Machine-learning estimates, not calculations

| crystal | space group | system | theory | binding energy with the Fermi level at mid-gap [eV] |
|---|---|---|---|---|
| wurtzite AlN | - | Be interstitial beside Be on the Al site | ML-estimated HSE06 | 2.28 |
| CuAu-I ordered InGaAs2 | P-4m2 | Li_Ga-V_In pair, an ordered alloy | ML-HSE06 | 0.5 |